Machine-learning estimates, not calculations

crystal & theory & work per unit area to separate the interface into two free surfaces [J m-2] \\
\hline
Na$_3$AgO$_2$ (110) covered by KMgH$_3$ (110) & estimated r²SCAN+rVV10 & 0.7 \\